Neural-network predictions for real and hypothetical materials (not simulated directly):

We ran ML-DFT (r2SCAN) on GeSi2As3 [Cm] and found that its α_V/3 at room temperature is 7.5 10⁻⁶/K.
When AlB3N4 [P-43m] is calculated with ML-r2SCAN, quasi-harmonic to first order, the mean linear thermal expansion coefficient at room temperature from r2SCAN is 2.7 10⁻⁶/K.